| formula | space group | system | functional | defect formation enthalpy ΔH$_f$ [eV] |
|---|---|---|---|---|
| Na6MnS4 | P63mc | neutral S vacancy, S-rich | ML-r2SCAN+rVV10 | 4.60 |
| Ba$_3$Sc$_2$Ge$_4$O$_{14}$ | C2 | neutral oxygen vacancy (V$_{\mathrm{O}}$), O-rich growth conditions | ML-r2SCAN+U | 3.46 |
| SrHf$_4$Se$_8$ | R$\bar{3}$m | neutral selenium vacancy (V$_{\mathrm{Se}}$), Se-rich growth conditions | ML-DFT-r2SCAN | 4.08 |
| KUO$_2$(NO$_3$)$_3$ | Pmn2$_1$ | neutral potassium vacancy (V$_{\mathrm{K}}$), K-rich growth conditions | ML-DFT-r2SCAN | 6.56 |
| C$_6$H$_5$NS$_4$ | P2$_1$/c | neutral nitrogen vacancy (V$_{\mathrm{N}}$), N-rich growth conditions | ML-DFT-r2SCAN | 1.52 |
| Hf$_{12}$CN$_7$ | R$\bar{3}$ | neutral hafnium vacancy (V$_{\mathrm{Hf}}$), Hf-rich growth conditions | ML-DFT-r2SCAN | 3.07 |
| In$_2$Rb$_4$N$_3$ | I4/mmm | neutral indium vacancy (V$_{\mathrm{In}}$), In-rich growth conditions | ML-DFT-r2SCAN | 1.67 |
| Rb3OSe | P-6 | neutral Rb vacancy, Rb-rich | ML-r2SCAN+rVV10 | 1.87 |
| C$_9$H$_{19}$B$_{10}$N | P$\bar{1}$ | neutral carbon vacancy (V$_{\mathrm{C}}$), C-rich growth conditions | ML-DFT-r2SCAN | 0.25 |
| spinel trinickel tetraselenide | - | neutral selenium vacancy (V$_{\mathrm{Se}}$), Se-rich growth conditions | ML-DFT-r2SCAN | 1.91 |
| CaLa$_7$Ag$_2$GeSi$_6$As$_3$ | Cm | neutral lanthanum vacancy (V$_{\mathrm{La}}$), La-rich growth conditions | ML-DFT-r2SCAN | 4.64 |
| Ag$_2$AlSnS$_4$ | I$\bar{4}$2m | neutral silver vacancy (V$_{\mathrm{Ag}}$), Ag-rich growth conditions | ML-r2SCAN+rVV10 | 0.12 |